Rough figures, taken from calculations and perturbed at random

approximate HSE06 gives a complex of C replacing a N atom and substitutional O on the N sublattice in wurtzite AlN (P63mc) a binding energy (positive if they attract) (Fermi level at mid-gap) of 0.44 eV.